Estimates, from a fitted model

compound | ML-estimated band gap [eV]
Sm$_{2}$Sr$_{6}$Te$_{4}$Se$_{5}$ is 1.99
CsAg2AsSe4 is 1.80
Ca$_{0.9}$Ni$_{0.1}$O is 4.39
GaYBaS$_{4}$ is 3.26
KSb$_{0.9}$As$_{0.1}$S$_{2}$ (No. 15) is 1.85
Cl6H8N2Pb is 3.85
BaIn$_{2}$MnS$_{5}$ is 1.98
SmLiSiS$_{4}$ is 3.41
Al$_{0.6}$NiBi$_{1.4}$O$_{4}$ (No. 91) is 2.63
SrNdAsS is 1.60
SmNaLi$_{2}$N$_{2}$ is 2.02
KNaTmNbO5 is 4.47
ScH9N3Cl3 is 5.15
HgCa0.05Se0.95 is 0.72
Sc$_{2}$SrSe$_{4}$ is 1.81
Ir$_{5}$FeCsO$_{12}$ is 0.62